Machine-learning estimates for materials that may not exist:

When a (001)-oriented surface of RbGdCdSe3 [Cmcm] is calculated with ML-r²SCAN+rVV10, the ionization potential is 4.99 eV.

When a (01-12)-oriented surface of Ca6N2S3 [R-3c] is calculated with ML-r²SCAN+rVV10, the ionization potential is 3.83 eV.

When a (10-12)-oriented surface of CrThSbO6 [P-31c] is calculated with ML-r²SCAN+U, the ionization potential is 5.34 eV.

When a (110)-oriented surface of Bi2NiO4 [P4_2/ncm] is calculated with ML-r2SCAN meta-GGA, the ionization potential is 4.50 eV.

When a (100)-oriented surface of FePt2SbO8 [Imm2] is calculated with ML-r²SCAN+U, the ionization potential is 7.02 eV.

When a (0001)-oriented surface of Mo2Sn3O12 [P321] is calculated with ML-r2SCAN meta-GGA, the ionization potential is 8.87 eV.

When a (001)-oriented surface of Ge8Se7S [P-1] is calculated with ML-r²SCAN+D4, the ionization potential is 5.02 eV.

When a (111)-oriented surface of Li6NBr3 [Ibca] is calculated with ML-r2SCAN meta-GGA, the ionization potential is 4.27 eV.